Machine-learning estimates, not calculations

Q: What does surrogate HSE06 hybrid DFT give for a vacancy of Hf next to interstitial N in monoclinic HfO2 (P21/c) (remark: shallow levels aren't counted)?
A: The charge-state transition level (+/-) referenced to the VBM is 1.95 eV.

Q: What does ML-estimated r2SCAN meta-GGA give for Al migration by the interstitial mechanism in CaF2 (Fm-3m) (fluorite-type, charge -1)?
A: The migration barrier is 0.91 eV.

Q: What does ML-estimated HSE06 hybrid DFT give for Li on Si's site next to Y on Si's site in alpha-quartz SiO2 (P3221) (remark: shallow levels aren't counted)?
A: The charge-state transition level (-/2-) referenced to the VBM is 3.52 eV.

Q: What does ML-predicted HSE06 hybrid DFT give for the $\mathrm{Ag_{Si}}$-$\mathrm{As_{Si}}$ complex in diamond cubic Si (Fd-3m, #227)?
A: The binding energy of the complex (positive if bound) for neutral defects is 1.42 eV.

Task: estimate the surrogate HSE06 hybrid DFT result for the $\mathrm{V_{Te}}$-$\mathrm{Cu_{i}}$ complex in cubic CdTe.
Answer: binding energy of the complex (positive if bound) for Fermi energy at the conduction band edge 0.61 eV

Q: What does ML-estimated HSE06 hybrid DFT give for the $\mathrm{Be_{Zn}}$-$\mathrm{Mg_{Ga}}$ complex in Ga1 In1 O4 Zn1 (P2/m, #10) (modeled as an ordered alloy)?
A: The binding energy of the complex (positive if bound) for ($\mathrm{Be_{Zn}}$–$\mathrm{Mg_{Ga}}$)$^{•}$ formed from $\mathrm{Be_{Zn}}^{•}$ + $\mathrm{Mg_{Ga}}^{×}$ is 0.26 eV.

Task: estimate the estimated HSE06 hybrid DFT result for the $\mathrm{P_{N}}$-$\mathrm{V_{N}}$ complex in beta-Si$_3$N$_4$.
Answer: binding energy of the complex (positive if bound) for ($\mathrm{P_{N}}$–$\mathrm{V_{N}}$)′ formed from $\mathrm{P_{N}}^{×}$ + $\mathrm{V_{N}}$′ 1.2 eV

Task: estimate the estimated HSE06 hybrid DFT result for $\mathrm{Ta_{i}}$ migration in diamond-cubic Ge (Fd-3m, #227) (q = 0).
Answer: migration barrier 1.89 eV

Task: estimate the estimated HSE06 hybrid DFT result for the $\mathrm{Lu_{Ti}}$-$\mathrm{S_{O}}$ complex in tetragonal SrTiO$_3$ (I4/mcm, #140) (remark: shallow levels aren't counted).
Answer: charge-state transition level (+/-) referenced to the VBM 1.6 eV

Q: What does ML-estimated r2SCAN meta-GGA give for $\mathrm{Ti_{i}}$ migration in zircon-type HfSiO$_4$ (I4$_1$/amd, #141) (q = +3)?
A: The migration barrier is 0.62 eV.

Q: What does ML-estimated HSE06 hybrid DFT give for the $\mathrm{Hf_{Al}}$-$\mathrm{Mo_{Al}}$ complex in theta-Al$_2$O$_3$?
A: The binding energy of the complex (positive if bound) for ($\mathrm{Hf_{Al}}$–$\mathrm{Mo_{Al}}$)$^{••••}$ formed from $\mathrm{Hf_{Al}}^{•}$ + $\mathrm{Mo_{Al}}^{•••}$ is -1.5 eV.

Task: estimate the estimated HSE06 hybrid DFT result for the $\mathrm{Mg_{C}}$-$\mathrm{Sn_{C}}$ complex in 4H-SiC.
Answer: binding energy of the complex (positive if bound) for Fermi energy at mid-gap 1.26 eV

Q: What does ML-HSE06 hybrid DFT give for Sn on Zr's site next to interstitial Cu in monoclinic ZrO2 (P21/c) (remark: shallow levels aren't counted)?
A: The charge-state transition level (3+/2+) referenced to the VBM is 0.54 eV.

Task: estimate the surrogate HSE06 hybrid DFT result for the $\mathrm{Hf_{Zn}}$-$\mathrm{V_{Te}}$ complex in Te1 Zn1 (F-43m, #216).
Answer: binding energy of the complex (positive if bound) for ($\mathrm{Hf_{Zn}}$–$\mathrm{V_{Te}}$)$^{•}$ formed from $\mathrm{Hf_{Zn}}^{•}$ + $\mathrm{V_{Te}}^{×}$ 0.64 eV

Q: What does ML-HSE06 hybrid DFT give for the $\mathrm{Mg_{La}}$-$\mathrm{Zn_{La}}$ complex in rhombohedral LaAlO$_3$ (R-3c, #167)?
A: The binding energy of the complex (positive if bound) for neutral defects is 0.62 eV.

Q: What does surrogate HSE06 hybrid DFT give for Mg on Ge's site next to N on O's site in rutile GeO2 (P42/mnm)?
A: The binding energy of the complex (positive if bound) for ($\mathrm{Mg_{Ge}}$–$\mathrm{N_{O}}$)$^{×}$ formed from $\mathrm{Mg_{Ge}}^{×}$ + $\mathrm{N_{O}}^{×}$ is 1.1 eV.

Q: What does ML-estimated HSE06 hybrid DFT give for the $\mathrm{Ge_{Ga}}$-$\mathrm{La_{Ga}}$ complex in zinc-blende GaP (F-43m, #216)?
A: The binding energy of the complex (positive if bound) for ($\mathrm{Ge_{Ga}}$–$\mathrm{La_{Ga}}$)$^{•}$ formed from $\mathrm{Ge_{Ga}}^{•}$ + $\mathrm{La_{Ga}}^{×}$ is 0.09 eV.

Task: estimate the estimated HSE06 hybrid DFT result for the $\mathrm{C_{O}}$-$\mathrm{Ge_{Ga}}$ complex in beta-Ga$_2$O$_3$ (C2/m, #12) (remark: shallow levels aren't counted).
Answer: acceptor ionization energy (0/-) 3.26 eV

Q: What does surrogate HSE06 hybrid DFT give for the $\mathrm{Hf_{In}}$-$\mathrm{Y_{In}}$ complex in bixbyite In$_2$O$_3$ (Ia-3, #206)?
A: The binding energy of the complex (positive if bound) for ($\mathrm{Hf_{In}}$–$\mathrm{Y_{In}}$)$^{•}$ formed from $\mathrm{Hf_{In}}^{•}$ + $\mathrm{Y_{In}}^{×}$ is 0.07 eV.

Task: estimate the estimated HSE06 hybrid DFT result for the $\mathrm{Al_{In}}$-$\mathrm{Se_{P}}$ complex in cubic InP (F-43m, #216).
Answer: binding energy of the complex (positive if bound) for ($\mathrm{Al_{In}}$–$\mathrm{Se_{P}}$)$^{•}$ formed from $\mathrm{Al_{In}}^{×}$ + $\mathrm{Se_{P}}^{•}$ -0.05 eV

Q: What does estimated HSE06 hybrid DFT give for Be on La's site next to Zr on La's site in hexagonal La2O3 (P-3m1) (remark: shallow levels aren't counted)?
A: The charge-state transition level (2-/3-) referenced to the VBM is 5.08 eV.

Task: estimate the ML-predicted HSE06 hybrid DFT result for P on Ga's site next to P on N's site in wurtzite GaN (P63mc).
Answer: binding energy of the complex (positive if bound) for ($\mathrm{P_{Ga}}$–$\mathrm{P_{N}}$)$^{••}$ formed from $\mathrm{P_{Ga}}^{••}$ + $\mathrm{P_{N}}^{×}$ 0.46 eV

Task: estimate the ML-r2SCAN meta-GGA result for migration of the $\mathrm{H_{Si}}$–$\mathrm{V_{Si}}$ pair in C54 TiSi$_2$ (Fddd, #70).
Answer: migration barrier 0.81 eV

Task: estimate the estimated HSE06 hybrid DFT result for the $\mathrm{Ti_{Zn}}$-$\mathrm{V_{Zn}}$ complex in zinc-blende ZnSe (F-43m, #216) (remark: shallow levels aren't counted).
Answer: acceptor ionization energy (0/-) 1.69 eV

Q: What does estimated HSE06 hybrid DFT give for the $\mathrm{F_{Se}}$-$\mathrm{Sr_{W}}$ complex in 2H-WSe$_2$?
A: The binding energy of the complex (positive if bound) for Fermi energy at the valence band edge is 1.72 eV.

Task: estimate the surrogate HSE06 hybrid DFT result for Sc on Al's site next to interstitial Ni in zinc-blende AlAs (F-43m).
Answer: binding energy of the complex (positive if bound) for Fermi energy at the conduction band edge 0.21 eV

Task: estimate the estimated HSE06 hybrid DFT result for the $\mathrm{P_{S}}$-$\mathrm{Zr_{Mo}}$ complex in 2H-MoS$_2$.
Answer: binding energy of the complex (positive if bound) for Fermi energy at mid-gap -1.06 eV

Q: What does estimated HSE06 hybrid DFT give for the $\mathrm{Cl_{N}}$-$\mathrm{La_{Al}}$ complex in wurtzite AlN (P6$_3$mc, #186)?
A: The binding energy of the complex (positive if bound) for neutral defects is 0.6 eV.

Q: What does ML-HSE06 hybrid DFT give for the $\mathrm{C_{O}}$-$\mathrm{F_{O}}$ complex in alpha-BeO (remark: shallow levels aren't counted)?
A: The charge-state transition level (0/-) under the CBM is 5.6 eV.

Q: What does ML-estimated HSE06 hybrid DFT give for the $\mathrm{I_{O}}$-$\mathrm{Sb_{Ti}}$ complex in rutile TiO$_2$ (P4$_2$/mnm, #136)?
A: The binding energy of the complex (positive if bound) for ($\mathrm{I_{O}}$–$\mathrm{Sb_{Ti}}$)$^{•••••}$ formed from $\mathrm{I_{O}}^{•••}$ + $\mathrm{Sb_{Ti}}^{•}$ + h⁺ is -0.37 eV.

Q: What does ML-HSE06 hybrid DFT give for the $\mathrm{Cu_{Ga}}$-$\mathrm{W_{Ga}}$ complex in CuAu-I ordered InGaAs$_2$ (modeled as an ordered alloy) (remark: shallow levels aren't counted)?
A: The acceptor ionization energy (0/-) is 0.58 eV.

Task: estimate the surrogate HSE06 hybrid DFT result for N on O's site next to Na on Sc's site in cubic Sc2O3.
Answer: binding energy of the complex (positive if bound) for ($\mathrm{N_{O}}$–$\mathrm{Na_{Sc}}$)$^{••••}$ formed from $\mathrm{N_{O}}^{••••}$ + $\mathrm{Na_{Sc}}^{×}$ 1.89 eV